ML-r2SCAN+rVV10 with HSE06 band edges gives the orthorhombic SrZnO2(001)/cubic MgAl2O4(111) heterointerface an E_v(SrZnO2) - E_v(MgAl2O4) of 0.89 eV.
ML-DFT (r2SCAN) gives NdPd12B6 (Cmc21) a plasma frequency of 2.78 eV.
ML-DFT (r2SCAN) predicts that the (0 1 0) surface of cerium zirconium tungsten oxide (Ce7Zr8WO32) (Cmmm, #65) (from the bulk band edges) has an ionization potential of 4.97 eV.
ML-r2SCANh gives ScSi2Te6Au (Pnn2, #34) an estimated band gap of 1.43 eV.
ML-r2SCAN+rVV10 predicts that BeP2 (I41/amd) has a shear elastic modulus of 77 GPa.
an ML model of the study of a defect (r2SCAN, against HSE06's band edges, with one trapped carrier's self-interaction removed) predicts that interstitial H in BP (P42/mnm) (remark: further charges may be stable) has a ΔE_f of the defect at midgap under optimal growth conditions for its formation of 2.79 eV.
ML-DFT (r2SCAN) gives glassy Si0.94Sn0.06O2 (remark: a learned potential made the glass) a DC dielectric constant of 4.11.
ML-r2SCAN+rVV10 predicts that a (1 0 -1)-oriented Sr3Si2P4 surface (C2/c, #15) has an ionization potential of 3.86 eV.